Properties predicted by machine learning for possibly hypothetical materials (not simulated directly)

Sb (011̄2)/1L-MoSi₂N₄ by ML-r2SCAN+rVV10 -> unrelaxed work of separation 0.31 J/m²
HgBe5I12 [P1] by ML-r2SCAN, quasi-harmonic to first order -> mean linear thermal expansion at 300 K by r2SCAN 25.3 10⁻⁶/K
(010) CuGe₂As₃ surface [Cc] by an ML model of the study of adsorption in HSE06+D4 (starting from r2SCAN's structures) -> adsorption energy of O by HSE06+D4 0.94 eV
amorphous SiO2/HfO2 with an oxide layer of 50% Sc and 50% Tc by ML-r2SCAN (remark: a learned potential made the glass; this method failed a lab check; the HfO2 is largely crystalline) -> threshold shift -0.217 V
β-Al0.75Ga1.25O3/β-Al0.75In0.25GaO3 on β-AlGaO3(001) by an ML model of a dielectric-dependent hybrid + spin-orbit coupling (remark: this method failed a lab check) -> electron barrier from the first layer into the second -0.29 eV
C₆H₁₆I₂N₂Pd [C2/c] by ML-HSE06 -> static permittivity 4.67
K2PtS2 [Immm], (110) surface, from the bulk band edges by ML-HSE06 -> ionization energy 4.33 eV
SrSnTi₂O₆ [Amm2] by ML-r2SCAN -> mean electron mass 1.25 m_e